Output of a DFT surrogate for real and hypothetical materials (not calculations)

When β-Al0.5In0.5GaO3/β-Ga2O3 on β-Al0.25Ga1.75O3(001) is calculated with an ML model of a dielectric-dependent hybrid + spin-orbit coupling (remark: this method failed a lab check), the conduction band offset Ec(second layer) − Ec(first layer) is 0.08 eV.
When the Ba2Ir3Mn4O21Pt6(100) surface (#14) is calculated with ML-r²SCAN+U, the surface energy γ is 1.25 J/m².
We ran an ML model of the study of adsorption in HSE06 (starting from r²SCAN's structures) on the (107) surface of MnGaSi (I4mm) and found that its DFT-HSE06 adsorption energy of atomic sulfur is -1.61 eV.
When P42/mnm ZnF2(110) on P-421m BaS3(001) is calculated with ML-r²SCAN+rVV10 (remark: this method failed a lab check), the interfacial work of separation is 0.69 J/m².
We ran ML-DFT (PBEsol) on CNNi2Y6 (#191) and found that its rigidity modulus is 36.9 GPa.
When LiGaTiZrO6 (P1) is calculated with ML-r2SCAN meta-GGA (remark: without LO-TO splitting), the highest phonon wavenumber at q = 0 (without LO–TO splitting) is 773 1/cm.
We ran ML-r²SCAN, quasi-harmonic to first order on AcErSi4 (#99) and found that its mean linear thermal expansion coefficient at 300 K from r2SCAN is 13.1 ppm/K.
When Au12Ba7Pd5 (#215) is calculated with ML-r2SCAN meta-GGA, the rigidity modulus is 19.1 GPa.
We ran an ML model of a dielectric-dependent hybrid + spin-orbit coupling on the PbHfO3/LaxBi1−xInO3 (x = 0.5) heterojunction, strained to LaScO3 (001) (remark: this method failed a lab check) and found that its conduction band offset Ec(second layer) − Ec(first layer) is 0.48 eV.
We ran ML-r²SCAN+rVV10 with HSE06 band edges on Sr on Cd's site in Cd3SeS2 (Fdd2) (remark: further charges may be stable) and found that its (+1/0) thermodynamic transition level above the valence band edge is 0.01 eV.
We ran ML-r²SCAN+rVV10 on I-43d Th3Sb4(110) on Fm-3m Pt(110) (remark: this method failed a lab check) and found that its interfacial work of separation is 3.99 J/m².
We ran ML-r²SCAN+rVV10 on CaF2(110) [Fm-3m] covered by WB(001) [I41/amd] (remark: this method failed a lab check) and found that its interfacial work of separation is 0.68 J/m².
We ran ML-r2SCAN meta-GGA on Fr4H5Rb (#12) and found that its estimated bandgap is 2.36 eV.
When the (101) surface of Cs2NaYH4F2 (I4/mmm) is calculated with ML-r2SCAN meta-GGA, the surface energy γ is 0.27 J/m².
When the InxGa1−xP (x = 0.4375)/In0.5625Al0.0625Ga0.375As heterojunction, strained to GaAs (001) is calculated with ML-HSE06 + spin-orbit coupling (remark: this method failed a lab check), the conduction band offset Ec(second layer) − Ec(first layer) is -0.57 eV.
When monolayer BiOBr on 1T-TaS2 is calculated with ML-r²SCAN+rVV10, the Wad (unrelaxed) is 0.24 J/m².